Crystal  Symmetry  System  Method  Remark  Result
CdTe (110)–RuB₂ interface  -  -  ML-r²SCAN with HSE06 band edges  this method failed a lab check  Φ_Bn 0.0 eV
tetragonal MnZnGa₂  P4₂/mnm  (310) slab  ML-r²SCAN+rVV10  -  WF 4.3 eV
orthorhombic Fr₃NaPt₂Sb₄  Amm2  (001) slab  ML-r²SCAN+rVV10  -  specific surface energy 0.2 J/m²
β-Ga₂O₃/β-Al₀.₇₅In₀.₅Ga₀.₇₅O₃ heterojunction on β-AlGaO₃(010)  -  -  an ML model of a dielectric-dependent hybrid+SOC  this method failed a lab check  valence band offset of the first layer with respect to the second layer -0.1 eV
CdF₂ (111) (Fm3̄m) covered by Cd (101̄0) (P6₃/mmc)  -  -  ML-r²SCAN+rVV10 with HSE06 band edges  this method failed a lab check  Φ_Bn 0.2 eV
trigonal Sr₄In₃NiTe₄O₂₄  P312  (101̄1) slab  ML-DFT (r2SCAN)  -  specific surface energy 0.9 J/m²
Mo(Zr) alloy at 850 K  -  -  ML-DFT (r2SCAN)  -  intergranular segregation free energy -0.6 eV
a-La₀.₅₁Si₀.₄₃Y₀.₀₆O₁.₇₁₅  -  -  an ML model of a learned potential  -  ρ 4.8 g cm⁻³
Pr₂O₂Se (0001) (P3̄m1) covered by YB₁₂ (110) (Fm3̄m)  -  -  ML-r²SCAN+rVV10 with HSE06 band edges  this method failed a lab check; 4f levels left out  Φ_Bn 0.9 eV
Cr6WO12  R-3  (10-17) surface, from the bulk band edges  ML-DFT (r2SCAN)  -  ionization potential (IP) 6.1 eV
cubic Mn₃Sb₂Si  Fd3̄m  -  ML-DFT (r2SCAN)  -  bulk modulus K 59 GPa
rhombohedral YCu₃Se₃  R3̄  As_{Se} defect, in the growth regime where the defect forms most readily  ML-r²SCAN with HSE06 band edges  further charges may be stable  formation energy (E_F = E_g/2) 0.5 eV
tetragonal Sr₂CuAgN  P4/mmm  -  ML-DFT (r2SCAN)  -  shear modulus 31 GPa
Ti (0001)/Ta₂O₅ (110) interface  -  -  ML-r²SCAN+rVV10 with HSE06 band edges  -  Φ_Bn 0.6 eV
a-Si₀.₀₆Sb₀.₀₆Te₀.₈₈  -  -  an ML model of a learned potential  -  ρ 5.6 g cm⁻³
Ge₀.₉₃₇₅In₀.₀₆₂₅/Al₀.₃₁₂₅Ga₀.₆₈₇₅P₀.₆₂₅Sb₀.₃₇₅ heterojunction on Ge(001)  -  -  ML-HSE06+SOC  this method failed a lab check  conduction band offset of the second layer with respect to the first layer 0.3 eV